crystal	symmetry	theory	maximum sphere-projected spin moment [Bohr magnetons]
C14H10CoN8O2	C2/m	ML-r²SCAN+rVV10	2.53
Ta2CoB6	Pbam	ML-r2SCAN	0.84
FrAgNpTe3	Cmcm	ML-r²SCAN+rVV10	3.36
FeTl2MnO6	R-3	ML-r²SCAN+U	3.89
Sc3Co2PtSn3	P-62m	ML-r2SCAN	1.24
CrGeRuIr	P3m1	ML-r2SCAN	2.64
Yb2CuRuO6	C2/m	ML-r²SCAN+U	1.26
Ba6Zr9V24Mo16	C2/m	ML-r2SCAN	0.97
CrCu4Au	C2/m	ML-r2SCAN	3.39
LaCoAsO6	C2	ML-r²SCAN+U	0.93
EuMg2Au4	I4/mmm	ML-r2SCAN	6.84
CoPt2O6	P-31m	ML-r²SCAN+U+rVV10	2.77
Mg5Mn3Zn15Os2	R3	ML-r2SCAN	3.74
Ti9Cr2Co3Bi2P4	P-6m2	ML-r2SCAN	1.99
Mn2AsPO	P1	ML-r2SCAN	3.53
TaMoMn4	F-43m	ML-r2SCAN	2.85
CsMnYO3F3	P21	ML-r²SCAN+U	1.93
Y4ZrAlGa4Cu4	P4/mmm	ML-r2SCAN	0.27
MoMn4Pt	F-43m	ML-r2SCAN	2.90
VGaSbO	P4/nmm	ML-r2SCAN	1.82
C12H40As2Mn3N8O8	P-1	ML-r²SCAN+rVV10	4.14
FePtVO6	P-31c	ML-r²SCAN+U	4.00
CoMn6Al6	Imm2	ML-r2SCAN	3.27
Cu2MnPbSe3S	Cm	ML-r2SCAN	3.94